Properties predicted by machine learning (not first-principles results):

ordered MnTe₁.₅Se₁.₅(001) (space group C222₁, #20) | ML-RPBE | RPBE Ead(OH) 1.06 eV
As₇Au₉C₈Se(501) (space group Ima2, #46) | ML-DFT-r2SCAN | r²SCAN adsorption energy of F -0.51 eV
Hf₁₁O₁₂(-111) (space group P-1, #2) | ML-RPBE | RPBE Ead(OH) -1.70 eV
Ca₂Ga₂Zn₃(11-1) (space group C2/m, #12) | ML-DFT-r2SCAN | r²SCAN adsorption energy of H -0.26 eV
Fe₆NNi₂(311) (space group P4/mmm, #123) | ML-DFT-r2SCAN | adsorption energy of OOH calculated with the r²SCAN functional 2.44 eV
BCoNi(131) (space group Fmmm, #69) | ML-RPBE | RPBE-calculated hydrogen adsorption energy ΔE_H* -0.48 eV
TiMoN (space group P4/nmm), (101) surface | ML-RPBE | RPBE Ead(CO) -2.01 eV
O₄ScV(10-2) (space group P1, #1) | ML-RPBE | RPBE-calculated nitrogen adsorption energy ΔE_N* 2.30 eV
Ga₁₀MnY₂(001) (space group I4/mmm, #139) | ML-RPBE | RPBE-calculated oxygen adsorption energy ΔE_O* -0.36 eV
O₁₂Ru₂W₃(010) (space group Cmm2, #35) | ML-RPBE | RPBE-calculated oxygen adsorption energy ΔE_O* 0.90 eV
Fe₂Si₂Y₂Zr₁₁(132) (space group I-4, #82) | ML-DFT-r2SCAN | adsorption energy of NH₃ calculated with the r²SCAN functional -1.29 eV
CuPt₅W₂(112) (space group P4/mmm, #123) | an ML model of the study of adsorption in HSE06+D4 (starting from r2SCAN's structures) | energy of adsorption of hydrogen from D4-corrected HSE06 -0.86 eV
SrZn4Si2 (space group Cmmm), (131) surface | ML-RPBE | RPBE-calculated hydrogen adsorption energy ΔE_H* -0.02 eV
NNb₂Pt(100) (space group Cmcm, #63) | ML-RPBE | RPBE-calculated oxygen adsorption energy ΔE_O* -1.45 eV
AlHgSbSe(120) (space group Pmn2₁, #31) | an ML model of the study of adsorption in HSE06+D4 (starting from r2SCAN's structures) | energy of adsorption of sulfur from D4-corrected HSE06 -0.48 eV
CoPd₂Sm(131) (space group Cmmm, #65) | ML-RPBE | RPBE-calculated hydrogen adsorption energy ΔE_H* -0.56 eV